Machine-learning estimates for materials that may not exist (not calculations)

a-Al0.93Sr0.07O0.717N0.498; ML-r2SCAN+rVV10 (remark: a learned potential made the glass); formation energy: -2.41 eV/atom
amorphous 28.2Ta2O5–42.3ZrO2–29.5TiO2 (mol%); ML-r2SCAN+rVV10 (remark: a learned potential made the glass); formation energy: -3.28 eV/atom
a-W0.76Ti0.24O0.801N1.306; ML-r2SCAN+rVV10 (remark: a learned potential made the glass); formation energy: -1.43 eV/atom
a-In11Ge6Se46Te37; ML-r2SCAN+rVV10 (remark: a learned potential made the glass); formation energy: -0.12 eV/atom
amorphous Zn58Ta25In17 oxide; ML-r2SCAN+rVV10 (remark: a learned potential made the glass); formation energy: -2.14 eV/atom
Ni49Hf31W13Ta7 metallic glass; ML-r²SCAN (remark: a learned potential made the glass); formation energy: -0.15 eV/atom
amorphous 34.6Ta2O5–22.8Nb2O5–42.5BaO (mol%); ML-r2SCAN+rVV10 (remark: a learned potential made the glass); formation energy: -3.11 eV/atom
amorphous As61Te39; ML-r2SCAN+rVV10 (remark: a learned potential made the glass); formation energy: 0.13 eV/atom